1. Pt3Ir (R-3m): ML-DFT-r2SCAN bulk resistivity at room temperature 12.2 uOhm cm